Machine-learning estimates, not calculations

MgO, interstitial N atom, q = +3, rock-salt | estimated r2SCAN | migration enthalpy 1.28 eV
alpha-quartz SiO2, N on O's site next to a vacancy of Si | surrogate HSE06 | binding energy (positive if they attract) (N_O(+1) + v_Si(0) → N_O–v_Si(+1)) 4.84 eV
bulk 2H-WSe2, F at an interstitial site paired with the Se monovacancy at nearest-neighbour distance | ML-predicted HSE06 | defect-pair binding energy for v_Se(0) + F_i(-1) → v_Se–F_i(-1) 0.77 eV
alpha-Al2O3 (R-3c), 1NN complex of a single Zr atom replacing Al with an extra Cr atom between lattice sites | ML-estimated HSE06 | reaction energy gain for Zr_Al(+1) + Cr_i(+3) → Zr_Al–Cr_i(+4) -1.18 eV
zinc-blende GaP, substitutional Mg on the Ga site next to the F interstitial | estimated HSE06 | binding energy (attraction positive) for Mg_Ga(-1) + F_i(+1) → Mg_Ga–F_i(0) 0.89 eV
C (Fd-3m), Al replacing a C atom next to an extra, interstitial O atom | ML-HSE06 | binding energy of the +1 complex 3.23 eV
monoclinic Ga2O3, complex of Al substituting for Ga and a Na atom occupying a Ga site | surrogate HSE06 | pair binding energy for a Fermi level at the host's own trapped hole's level 0.15 eV
zinc-blende GaAs (F-43m), Sn_Ga-Zr_Ga complex | surrogate HSE06 (remark: shallow levels aren't counted) | transition level for +2/0 relative to the VBM 1.34 eV
monoclinic ZrO2, substitutional Nb on the Zr site paired with an extra Na atom between lattice sites at nearest-neighbour distance | ML-estimated HSE06 | binding energy of the complex formed via Nb_Zr(+1) + Na_i(+1) → Nb_Zr–Na_i(+2) -0.04 eV
crystalline InGaZnO4, with Ga and Zn ordered in rows, As(i)(+5) | ML-predicted HSE06 | activation energy for migration 1.96 eV
monoclinic HfO2, extra, interstitial Co atom next to interstitial H | ML-estimated HSE06 | association energy for Co_i(+3) + H_i(+1) → Co_i–H_i(+4) -0.49 eV
silicon, interstitial Fe next to Cr at an interstitial site | estimated HSE06 | energy released by the reaction Cr_i(0) + Fe_i(0) → Cr_i–Fe_i(0) 0.56 eV